Machine-learning estimates, not calculations

{"compound": "wurtzite AlN", "space_group": "P63mc", "system": "Nb on Al's site next to Sc on Al's site", "method": "ML-HSE", "association energy (energy released on pairing) for neutral defects [eV]": 0.31}
{"compound": "zinc-blende SiGe", "space_group": "F-43m", "system": "boron–oxygen defect pair (B_Ge–O_Ge), an ordered alloy", "method": "estimated HSE", "remark": "shallow levels aren't counted", "(0/-) thermodynamic transition level above the valence band edge [eV]": 0.68}
{"compound": "4H-SiC", "space_group": "P63mc", "system": "Bi on Si's site next to interstitial vanadium (V, which isn't a vacancy)", "method": "surrogate HSE", "association energy (energy released on pairing) for Fermi energy at mid-gap [eV]": 0.08}
{"compound": "quartz (SiO2)", "space_group": "P3_221", "system": "hydrogen–potassium defect pair (H_i–K_i)", "method": "surrogate HSE", "association energy (energy released on pairing) for H_i^- + K_i^- ⇌ (H_i–K_i)^2- [eV]": -0.38}
{"compound": "wurtzite BeO", "system": "chlorine–niobium defect pair (Cl_O–Nb_Be)", "method": "surrogate HSE", "association energy (energy released on pairing) for Cl_O^- + Nb_Be^- ⇌ (Cl_O–Nb_Be)^2- [eV]": 2.92}
{"compound": "c-In2O3", "system": "tungsten–manganese defect pair (W_In–Mn_i)", "method": "ML-predicted HSE", "remark": "shallow levels aren't counted", "(5+/4+) thermodynamic transition level above the valence band edge [eV]": 1.04}
{"compound": "beta-Ga2O3", "space_group": "C2/m", "system": "molybdenum–antimony defect pair (Mo_Ga–Sb_Ga)", "method": "surrogate HSE", "association energy (energy released on pairing) for Mo_Ga^+ + Sb_Ga^2+ ⇌ (Mo_Ga–Sb_Ga)^3+ [eV]": -0.6}
{"compound": "wurtzite ZnO", "space_group": "P63mc", "system": "Ga on Zn's site next to Sn on Zn's site", "method": "surrogate HSE", "remark": "shallow levels aren't counted", "(2+/+) thermodynamic transition level above the valence band edge [eV]": 2.09}
{"compound": "MgO", "space_group": "Fm-3m", "system": "C migration by the interstitial mechanism, rock-salt, charge -2", "method": "surrogate HSE", "migration barrier [eV]": 2.34}
{"compound": "rutile SnO2", "space_group": "P4_2/mnm", "system": "carbon–scandium defect pair (C_O–Sc_Sn)", "method": "ML-estimated HSE", "remark": "shallow levels aren't counted", "(5+/3+) thermodynamic transition level below the conduction band edge [eV]": 1.02}
{"compound": "m-HfO2", "system": "lanthanum-for-hafnium substitution adjacent to interstitial vanadium", "method": "ML-estimated HSE", "association energy (energy released on pairing) for La_Hf^- + vanadium_i^0 ⇌ (La_Hf–vanadium_i)^- [eV]": 0.36}
{"compound": "hexagonal GeO2", "system": "gallium–lithium defect pair (Ga_Ge–Li_Ge)", "method": "estimated HSE", "association energy (energy released on pairing) for Fermi energy at the conduction band edge [eV]": -2.02}
{"compound": "2H-MoS2", "system": "boron–lanthanum defect pair (B_Mo–La_Mo)", "method": "ML-HSE", "association energy (energy released on pairing) for B_Mo^0 + La_Mo^0 ⇌ (B_Mo–La_Mo)^0 [eV]": 1.78}
{"compound": "β-Si3N4", "space_group": "P6_3/m", "system": "carbon-for-nitrogen substitution adjacent to interstitial vanadium", "method": "ML-HSE", "remark": "shallow levels aren't counted", "(2+/+) thermodynamic transition level above the valence band edge [eV]": 0.58}
{"compound": "corundum (Al2O3)", "system": "lanthanum–potassium defect pair (La_Al–K_i)", "method": "ML-HSE", "association energy (energy released on pairing) for Fermi energy at mid-gap [eV]": 0.25}
{"compound": "bixbyite Sc2O3", "system": "fluorine–vacancy pair moving on the oxygen sublattice, +1 charge state", "method": "ML-predicted r²SCAN", "migration barrier [eV]": 2.22}